| compound | space group | case | functional | remark | ionisation energy [eV] |
|---|---|---|---|---|---|
| Ag2CdGeSe3S | Pmn21 | (010) slab | ML-r2SCAN meta-GGA | - | 5.4 |
| RbCu3Se2 | R-3m | (11-23) surface | ML-r2SCAN+rVV10 | - | 4.0 |
| copper rhodium oxide (CuRhO2) | R-3m | (11-23) slab | ML-r2SCAN meta-GGA | - | 5.1 |
| Al2TlInSe2S4 | P61 | (11-20) slab | ML-r2SCAN+rVV10 | - | 6.1 |
| C14H10Br2N2 | P21/c | (010) slab | ML-r2SCAN+rVV10 | - | 5.5 |
| FrSeO2Cl | P21/m | (001) slab | ML-r2SCAN meta-GGA | - | 6.0 |
| Sr3AgTeO6F | P21/m | (20-1) slab | ML-r2SCAN meta-GGA | - | 4.1 |
| Zr2OF5 | C2/m | (001) slab | ML-r2SCAN meta-GGA | - | 4.6 |
| CaGe(AsO4)2 | C2/c | (311) slab | ML-r2SCAN meta-GGA | - | 8.0 |
| sodium tantalum nitride (NaTaN2) | P-1 | (001) slab | ML-r2SCAN+rVV10 | - | 2.3 |
| Li2SrGeS4 | I-42m | (102) surface | ML-r2SCAN+rVV10 | - | 5.6 |
| InF3 | C2/m | (001) surface | ML-r2SCAN meta-GGA | - | 10.1 |
| zinc-blende cobalt(II) selenide | - | (100) slab | ML-r2SCAN+rVV10 | - | 5.6 |
| strontium potassium tantalum oxide (Sr2KTaO6) | P21/m | (10-2) slab | ML-r2SCAN meta-GGA | - | 3.7 |
| thulium scandium sulfide (TmScS3) | R3c | (11-23) slab | ML-r2SCAN meta-GGA | 4f levels left out | 6.2 |
| AcMg2O2(PO4) | Pnma | (100) slab | ML-r2SCAN meta-GGA | - | 5.8 |